Estimates, from a fitted model

For each compound: ML-estimated band gap energy [eV]; ML-estimated temperature of fusion [kelvins]
Al₄Se₃O₄ = 2.43 1428
Ga1.91Hf0.09O3 = 5.07 1917
Be₂NiMoO₆ = 2.45 1538
Ba2Sr3CrPt3O14 = 1.54 1673
CdAg2SiTe4 = 1.43 984
TbAs₂ = 0.59 1637
KLi3O2 = 5.29 1228
B₀.₄Si₀.₆ = 1.27 1378
TlFeTeO₆ = 2.14 1264
H2CoC4S4N4 = 3.12 542
Nd3S2NO11 = 5.11 1470
GdFeS₃ = 0.82 1491
SrLi2SnSe4 = 2.25 1204
K2Pd0.97Ni0.03C2 = 2.51 1090
N₀.₈Ge₀.₂ = 4.26 616
Cs2P2PtSe6 = 1.55 886
Na2Cr2SiS6 = 1.67 1213
LaC₃F₆ = 6.49 664
Zn₀.₁₅Cu₂.₈₅N = 1.36 1267
S₂Mg₂Sb₃ = 1.18 1112
RuSi₀.₆Ge₀.₄ = 0.23 1872
Nd₈Sb₂S₁₅ = 2.08 1592
HoMn₀.₉₅Sr₀.₀₅O₃ = 1.40 2112
K4SnCl6 = 4.21 720
AlSeCl = 3.95 837
Al₃SnSe₂Br₇Cl₆ = 2.59 451
ZnTe₀.₇₅O₀.₂₅ = 1.41 1351
Zn₃SbN = 0.54 1061
RbTlSe₂ = 1.66 852
RuS₁.₆Se₀.₄ (No. 205) = 1.26 1829
BaB4S7 = 3.58 1173
S₀.₄Te₀.₆ = 1.19 603